Estimated by a model fitted to DFT

monoclinic ZrO2 (P21/c), complex of a vacancy left by a missing Zr atom and a single Te atom replacing O at nearest-neighbour separation | estimated HSE06 (remark: shallow levels aren't counted) | transition level above valence band (+2/0) 2.19 eV
bixbyite In2O3 (Ia-3), Ca at an In site next to a V_O vacancy | ML-predicted HSE06 (remark: shallow levels aren't counted) | +2/+1 charge-state transition energy above the VBM 0.07 eV
zinc-blende GaSb, N on Sb's site next to Si on Ga's site | estimated HSE06 (remark: shallow levels aren't counted) | thermodynamic charge transition level (+1/-1) from the valence band 0.59 eV
zircon, ZrSiO4, N on O's site next to Nb on Zr's site | surrogate HSE06 (remark: shallow levels aren't counted) | -1/-2 level, VBM-referenced 6.13 eV